Machine-learning estimates, not calculations

Formula & Space group & System & Method & Remark & Result \\
\hline
m-HfO2 & - & extra, interstitial manganese atom beside a K_Hf substitution & estimated HSE06 & shallow levels aren't counted & +3/+2 charge-state transition energy above the VBM 0.87 eV \\
4H-SiC & - & Te_C-Cr_i complex & surrogate HSE06 & shallow levels aren't counted & transition level above valence band (+3/+2) 1.2 eV \\
diamond-cubic Ge & Fd-3m & C on Ge's site next to interstitial vanadium (V, which isn't a vacancy) & surrogate HSE06 & shallow levels aren't counted & (0/+1) defect level above the top of the valence band 0.49 eV \\
monoclinic ZrO2 & - & lanthanum on the zirconium site paired with a Na_i interstitial & ML-estimated HSE06 & shallow levels aren't counted & transition level above valence band (+1/0) 0.6 eV \\
ZB GaAs & - & complex of Na on the Ga site and Si in place of one As atom & ML-estimated HSE06 & shallow levels aren't counted & thermodynamic charge transition level (-2/-3) from the valence band 1.2 eV \\
β-Si3N4 & - & 1NN complex of the K interstitial with substitutional Al on the Si site & surrogate HSE06 & shallow levels aren't counted & transition level above valence band (0/-2) 5.34 eV \\
quartz-type GeO2 & - & Al on the Ge sublattice paired with Sb substituting for Ge at nearest-neighbour distance & surrogate HSE06 & shallow levels aren't counted & 0/-1 level relative to the VBM 5.42 eV \\
HfZrO4 & Pc & complex of substitutional Be on the Hf sublattice and C at an O site, an ordered alloy & estimated HSE06 & shallow levels aren't counted & position of the 0/-4 level above the VBM 3.85 eV \\